Output of a DFT surrogate for possibly hypothetical materials (not calculations):

ML-HSE06 run on Ta3SBr6Cl (P3m1) finished: predicted band gap = 1.58 eV
ML-r2SCAN run on ScAgAu (P-62m), neutral vacancy on the Au sublattice, Au-rich limit finished: formation energy = 1.81 eV
an ML model of a learned potential run on Ge21Te48S31 glass finished: mass density ρ_m = 4.36 g/cc
ML-r2SCAN run on ScFeNiAl(110) surface (F-43m) finished: work function Φ = 3.98 eV
ML-r2SCAN run on Na2CeCu2Te4 (C2/m), (001) surface finished: E_vac − E_VBM = 3.50 eV
ML-r2SCAN with hybrid band edges run on amorphous Y0.6Al0.4O1.09N0.27/Ga2AsSb (remark: a learned potential made the glass; this method failed a lab check) finished: electron injection barrier = 2.17 eV
ML-r2SCAN run on amorphous SiO2/HfO2 with an oxide layer of 50% C and 50% Ca (remark: a learned potential made the glass; this method failed a lab check; the HfO2 is largely crystalline) finished: shift in threshold voltage = -0.766 V
ML-r2SCAN run on Hf (P63/mmc), dilute P impurity finished: E_sol relative to the pure solute element = -0.81 eV